Machine-learning estimates, not calculations

Compound & Space group & System & Theory & Remark & Transition level above valence band (0/-1) [eV] \\
\hline
polar orthorhombic HfO2 & Pca21 & substitutional Ta on the Hf site paired with the Cd-on-Hf substitution at nearest-neighbour distance & ML-estimated HSE06 & shallow levels aren't counted & 1.03 \\